# Learned estimates of DFT results for known or invented materials

rhombohedral Tl$_{2}$SbIn$_{2}$Te$_{3}$ (space group R$\bar{3}$) was studied in ML-r²SCAN+rVV10, where its estimated band gap equals 0.00 eV.

Within an ML model of a dielectric-dependent hybrid + SOC, BiAlO$_{3}$/LaSc$_{0.75}$Ga$_{0.25}$O$_{3}$ on a (001) KTaO$_{3}$ substrate (remark: this method failed a lab check) is found to have a hole barrier from the first layer into the second of 0.60 eV.

A H$_\text{i}$ center in cubic TaPaRb$_{2}$O$_{6}$ (space group Fm$\bar{3}$m) was studied in ML-DFT-HSE06 (remark: further charges may be stable), where its transition level above valence band (+1/0) equals 3.85 eV.

Within ML-DFT-r2SCAN, the interchange of one Ni atom and one Ge atom in monoclinic Ni$_{3}$Co$_{3}$Ga$_{2}$Ge$_{8}$ (space group P2$_{1}$/m) (charge: 0) is found to have an energy to exchange two nearby atoms of 1.29 eV.

skutterudite-type NiSb$_{3}$ was studied in ML-PBEsol + SOC, where its resistivity at 300 K equals 34.0 μΩ cm.

The interchange of one Ni atom and one Si atom in monoclinic Ni$_{6}$Si$_{5}$ (space group P2$_{1}$/m) (charge: 0) was studied in ML-DFT-r2SCAN, where its energy to exchange two nearby atoms equals 1.81 eV.

Within ML-r²SCAN with HSE06 band edges, ErSi on top of GaN(0001) (remark: this method failed a lab check; 4f levels left out) is found to have an electron barrier of 0.62 eV.

Within ML-DFT-r2SCAN, monoclinic MgCu$_{2}$AgF$_{8}$ (space group C2/m) is found to have a formation energy of -2.17 eV/atom.

Within ML-r²SCAN with HSE06's shift, a-Zr$_{0.58}$Al$_{0.36}$La$_{0.06}$O$_{1.53}$N$_{0.17}$ (remark: a learned potential made the glass; this method failed a lab check) is found to have an estimated Tauc gap of 4.27 eV.

Mg6Nb2N7 (space group P31m) was studied in ML-DFT-r2SCAN, where its estimated band gap equals 0.00 eV.

ZnGaPS (space group Pmn21) was studied in ML-DFT-r2SCAN, where its formation energy equals -0.72 eV/atom.

Within ML-r²SCAN+rVV10, P63/m Si3N4(11-20) on Pnma BaCaSi(001) (remark: this method failed a lab check) is found to have a work of separation of 2.46 J/m².

Within ML-HSE06 + SOC, In$_{0.3125}$Al$_{0.6875}$As$_{0.5625}$P$_{0.4375}$/In$_{0.125}$Ga$_{0.875}$As$_{0.5625}$P$_{0.4375}$ on a (001) GaAs substrate (remark: this method failed a lab check) is found to have an electron barrier from the first layer into the second of -0.05 eV.

Within ML-DFT-r2SCAN, GaSb4F13 (space group I-4) is found to have an electronic permittivity of 2.86.

Within ML-DFT-r2SCAN, triclinic Al$_{4}$Hf$_{11}$(011) (space group P$\bar{1}$) is found to have a surface energy of 2.02 J/m2.

Within ML-r²SCAN+rVV10, trigonal Sc$_{2}$LaAs$_{3}$ (space group P$\bar{3}$m1) is found to have a plasma frequency of 1.92 eV.